Approximate values: calculated results with some random noise added.

Approximate DFT (r2SCAN) puts the binding energy Eb for C_Si× + Sb_Si• -> (C_Si-Sb_Si)• (positive means attraction) for a carbon-for-silicon substitution neighboring an antimony-for-silicon substitution (C_Si–Sb_Si) in zinc-blende Si0.5Ge0.5 (an ordered alloy) (remark: C_Si–Sb_Si(+1) can rearrange into a lower defect; C_Si(0) can rearrange into a lower defect) at 0.47 eV.
Going by approximate hybrid DFT (HSE06), the binding energy Eb for Fermi energy at the conduction band edge (positive means attraction) for O on N's site next to Si on B's site in BN (F-43m) should be about 2.1 eV.
Checked the approximate hybrid DFT (HSE06) binding energy Eb for Fermi energy at mid-gap (positive means attraction) for B on Ge's site next to P on Ge's site in zinc-blende SiGe (F-43m, an ordered alloy) and got about 0.3 eV.
The binding energy Eb for Fermi energy at mid-gap (positive means attraction) obtained with approximate hybrid DFT (HSE06) for phosphorus at a substitutional site neighboring carbon at an interstitial site (P_Si–C_i) in elemental silicon is 0.19 eV.
